Surrogate-model predictions

When tetragonal MoO2(001) on top of tetragonal ZnGeAs2(100) is calculated with ML-r²SCAN+rVV10 (remark: this method failed a lab check: work of separation), the work per unit area to separate the interface into two free surfaces is 0.89 J m⁻².
We ran ML-r²SCAN+rVV10 on La(001) on top of BaO(110) (remark: this method failed a lab check: a work of adhesion's change between two substrates) and found that its reversible work per unit area to separate the interface into two free surfaces is 1.44 J m⁻².
We ran ML-r²SCAN+rVV10 on bcc Cr(110) on top of Ruddlesden-Popper Ba2ZrS4(001) (remark: this method failed a lab check: work of separation) and found that its work per unit area to separate the interface into two free surfaces is 1.42 J m⁻².
We ran ML-r²SCAN+rVV10 on hexagonal WN(10-10) on top of hexagonal SrAgP(10-10) (remark: this method failed a lab check: work of separation) and found that its work per unit area to separate the interface into two free surfaces is 0.71 J m⁻².
When cubic YB12(110) on top of tetragonal ZnGeP2(110) is calculated with ML-r²SCAN+rVV10 (remark: this method failed a lab check: work of separation), the work per unit area to separate the interface into two free surfaces is 2.43 J m⁻².
When tetragonal ZrH2(101) on top of rhombohedral Ti5Al2C3(0001) is calculated with ML-r²SCAN+rVV10, the work per unit area to separate the interface into two free surfaces is 3.03 J m⁻².
We ran ML-r²SCAN+rVV10 on cubic TiIr3(111) on top of hexagonal Ta2AlC(0001) and found that its work per unit area to separate the interface into two free surfaces is 6.12 J m⁻².
When P41212 Ti5Si4(100) on P-3m1 CaZn2P2(0001) is calculated with ML-r²SCAN+rVV10 (remark: this method failed a lab check: work of separation), the work per unit area to separate the interface into two free surfaces is 2.21 J m⁻².
When cubic ThN(110) on top of hexagonal Nb3Te4(10-10) is calculated with ML-r²SCAN+rVV10, the work per unit area to separate the interface into two free surfaces is 2.25 J m⁻².
When cubic CoSi(110) on top of orthorhombic SiSe2(010) is calculated with ML-r²SCAN+rVV10 (remark: this method failed a lab check: work of separation), the work per unit area to separate the interface into two free surfaces is 0.32 J m⁻².
When Fddd TiSi2(010) on P63mc CdSe(10-10) is calculated with ML-r²SCAN+rVV10 (remark: this method failed a lab check: work of separation), the work per unit area to separate the interface into two free surfaces is 0.99 J m⁻².
When hexagonal YGa2(0001) on top of tetragonal BaHfN2(001) is calculated with ML-r²SCAN+rVV10 (remark: this method failed a lab check: work of separation), the work per unit area to separate the interface into two free surfaces is 1.21 J m⁻².
When P4/mbm Mo3B2(201) on Fm-3m DyH2(110) is calculated with ML-r²SCAN+rVV10, the work per unit area to separate the interface into two free surfaces is 2.42 J m⁻².
When P21/m ZrTe3(10-1) on P43212 Cu2S(100) is calculated with ML-r²SCAN+rVV10 (remark: this method failed a lab check: work of separation), the work per unit area to separate the interface into two free surfaces is 0.58 J m⁻².
We ran ML-r²SCAN+rVV10 on monoclinic Ta6S(100) on top of cubic LaZn(110) and found that its work per unit area to separate the interface into two free surfaces is 2.63 J m⁻².
When tetragonal WSi2(001) on top of tetragonal V8N(100) is calculated with ML-r²SCAN+rVV10, the work per unit area to separate the interface into two free surfaces is 4.99 J m⁻².
We ran ML-r²SCAN+rVV10 on fluorite-type PtIn2(111) on top of cementite-type Cr3C(010) and found that its work per unit area to separate the interface into two free surfaces is 3.31 J m⁻².
We ran ML-r²SCAN+rVV10 on cubic ZrRh3(100) on top of cubic TaIr3(100) and found that its work per unit area to separate the interface into two free surfaces is 7.35 J m⁻².
We ran ML-r²SCAN+rVV10 on cubic YB12(100) on top of hexagonal Nb2GaC(0001) and found that its work per unit area to separate the interface into two free surfaces is 5.04 J m⁻².
We ran ML-r²SCAN+rVV10 on A15 Nb3Au(110) on top of hexagonal NbN(10-10) and found that its work per unit area to separate the interface into two free surfaces is 4.29 J m⁻².
We ran ML-r²SCAN+rVV10 on hexagonal Ti5Si3(10-10) on top of orthorhombic Sr2SnS4(010) (remark: this method failed a lab check: work of separation) and found that its work per unit area to separate the interface into two free surfaces is 2.8 J m⁻².
We ran ML-r²SCAN+rVV10 on fcc Pb(100) on top of hexagonal Ru(10-11) and found that its work per unit area to separate the interface into two free surfaces is 2.71 J m⁻².
We ran ML-r²SCAN+rVV10 on Tl(0001) on top of RhSi(001) (remark: this method has passed no lab check, and failed one on pairs that react) and found that its reversible work per unit area to separate the interface into two free surfaces is 1.47 J m⁻².
When rutile RuO2(101) on top of CsCl-type TmTl(110) is calculated with ML-r²SCAN+rVV10, the work per unit area to separate the interface into two free surfaces is 3.35 J m⁻².
We ran ML-r²SCAN+rVV10 on tetragonal Ti2N(110) on top of tetragonal BAsO4(100) (remark: this method failed a lab check: work of separation) and found that its work per unit area to separate the interface into two free surfaces is 3.61 J m⁻².
We ran ML-r²SCAN+rVV10 on P63/mmc YCuO2(10-10) on R-3m MgAl2Se4(0001) and found that its work per unit area to separate the interface into two free surfaces is 0.34 J m⁻².
When tetragonal NbAs(001) on top of monoclinic MgWO4(010) is calculated with ML-r²SCAN+rVV10 (remark: this method failed a lab check: work of separation), the work per unit area to separate the interface into two free surfaces is 2.38 J m⁻².
We ran ML-r²SCAN+rVV10 on fcc Co(100) on top of tetragonal AgYTe2(001) (remark: this method failed a lab check: work of separation) and found that its work per unit area to separate the interface into two free surfaces is 1.5 J m⁻².
When Pbam Ru5Si3(110) on Pm-3m HoHg(100) is calculated with ML-r²SCAN+rVV10, the work per unit area to separate the interface into two free surfaces is 3.9 J m⁻².
We ran ML-r²SCAN+rVV10 on trigonal La2O2S(0001) on top of rock-salt LiI(100) and found that its work per unit area to separate the interface into two free surfaces is 0.55 J m⁻².
We ran ML-r²SCAN+rVV10 on chalcopyrite MgGeAs2(110) on top of cubic Li2S(110) and found that its work per unit area to separate the interface into two free surfaces is 1.05 J m⁻².
When cubic InSb(111)A on top of trigonal SrMg2Bi2(0001) is calculated with ML-r²SCAN+rVV10, the work per unit area to separate the interface into two free surfaces is 0.87 J m⁻².